Estimates, from a fitted model

Columns: ML-estimated ionization potential [eV]; ML-estimated energy gap [electron volts]
Cu₀.₂Ag₀.₈F (No. 225) is 6.53, 2.41
Ho2CoAs2O9 is 6.75, 3.54
Sn₃Pd₂Se₃S₂ is 5.50, 0.95
CPdH₆NF₃ is 7.26, 3.70
F is 11.58, 6.13
Ho₂Ge₅O₁₃ is 8.29, 4.95
Sr₃O₄ is 4.45, 3.81
Ga7Se10 is 6.36, 2.16
Zr₀.₉₇P₀.₀₃S₂ is 6.95, 1.83
HoC₁₈Cl₁₀F₅ is 6.88, 2.58
Rb0.3Cs0.7K2Sb is 2.00, 1.10
AlGa₄Sb₅ (No. 216) is 4.90, 0.93
BaFeSeF is 4.40, 1.74
magnesium germanium phosphide (MgGeP₂) is 5.72, 2.08
BaMgSeF is 4.42, 2.83
CdI is 6.08, 2.48
AlSe is 5.89, 2.32
Ga2Ge2Te5 is 5.19, 0.81
Li₀.₅Cd₀.₃Ge₁.₅In₀.₇N₃ is 6.26, 2.62
aluminum monosulfide (AlS) is 6.61, 2.64
CsK₂As is 1.82, 0.90
AgGdTe₂ is 5.49, 1.10
BaCd₂B₂P₄ is 4.69, 1.68
CsLiGaCl5 is 8.05, 5.73
PbAgTeF is 5.29, 1.27